compound; space group; system; method; remark; result
TiSnO4; P2/c; (11-1) surface; ML-RPBE; -; O adsorption energy (RPBE) 2.83 eV
WFe15MnPr2; P21/m, monoclinic; -; ML-DFT (r2SCAN); 4f levels left out; predicted band-gap energy 0.00 eV
Bi2Se3O10 (110) (C2/c) covered by calcium magnesium nitride (10-11) (P-3m1); -; -; ML-r²SCAN+rVV10 with HSE06 band edges; -; valence band lineup (CaMg2N2 measured from Bi2Se3O10) 2.89 eV
ScPd on AlGaN2(000-1); -; -; ML-DFT (r2SCAN); -; interfacial energy γ 0.22 J m⁻²
interface between a-YbO0.91N0.39 and InGaAs2; -; -; ML-r²SCAN with hybrid band edges; "a learned potential made the glass; this method failed a lab check"; conduction-band offset ΔE_c (Yb1O0.91N0.39 minus InGaAs2) 1.99 eV
O-terminated diamond (111) contacted by dicalcium nitride; -; -; ML-DFT (r2SCAN); -; interfacial energy γ -5.26 J m⁻²
a-Ca0.5P0.31Zr0.14B0.05; -; -; ML-DFT (r2SCAN); a learned potential made the glass; ρ 2.70 g/cc
(001)-oriented VScSi surface; P4/nmm, tetragonal; -; ML-DFT (r2SCAN); -; E_vac − E_F 2.72 eV
Ca2V2O7; C2/m; Cr on V's site; ML-hybrid DFT (HSE06); further charges may be stable; transition level ε(0/−) measured from the VBM 3.18 eV
(10-11)-oriented Tl2SrSe2O8 surface; R-3m, rhombohedral; from the bulk band edges; ML-hybrid DFT (HSE06); -; ionization potential 6.84 eV
monolayer gallium telluride/arsenic (0001) interface; -; -; ML-r²SCAN+rVV10 with HSE06 band edges; this method failed a lab check; Schottky barrier to the conduction band 0.68 eV
amorphous silicon yttrium lanthanum oxynitride (Y/(Si+Y+La) = 0.28, La/(Si+Y+La) = 0.21, N/(N+O) = 0.31); -; -; ML-DFT (r2SCAN); a learned potential made the glass; formation energy per atom (ΔE_f) -2.75 eV atom⁻¹
Ag2CdZn3B2S8; Pmn21; Cu on Zn's site; ML-r²SCAN with HSE06 band edges; further charges may be stable; transition level ε(0/−) measured from the VBM 1.05 eV
Bi10Ga2Al2RbK8Cs; P21/m, monoclinic; -; ML-DFT (r2SCAN); -; predicted band-gap energy 0.71 eV
SnTiRa2O6; Fm-3m, cubic; -; ML-G0W0 with spin-orbit coupling; -; predicted band-gap energy 4.67 eV
ZnLiP2O4; I-4, tetragonal; -; ML-DFT (r2SCAN); -; predicted band-gap energy 0.18 eV
In4C; P-43m, cubic; -; ML-DFT (r2SCAN); -; heat of formation 0.22 eV atom⁻¹
a-La0.29Zn0.28Mg0.24Si0.19O1.33; -; -; ML-DFT (r2SCAN); a learned potential made the glass; dielectric constant κ (static) 14.6
CuS2 on ZnO(000-1); -; -; ML-r²SCAN with HSE06 band edges; this method failed a lab check; Schottky barrier to the conduction band 1.21 eV
RuIr6Sn2NiNb; Pmmm, orthorhombic; -; ML-DFT (r2SCAN); -; plasma frequency ω_p 3.32 eV
Nb2Cd2O7; I-42d, tetragonal; -; ML-r²SCAN+U; without LO-TO splitting; maximum zone-center phonon frequency (no LO-TO splitting) 874 1/cm
bilayer FePSe3; -; -; ML-r²SCAN+rVV10; this method failed a lab check; ideal work of separation 0.276 J m⁻²
Mg4Ag3CsF12; Im-3, cubic; -; ML-DFT (r2SCAN); -; m_e* 0.56 m₀
Zn2Ge2AsP3; C2, monoclinic; -; ML-DFT (r2SCAN); -; average LTC at 300 K excluding isotope scattering, from r2SCAN Boltzmann transport calculations 30.6 W m⁻¹ K⁻¹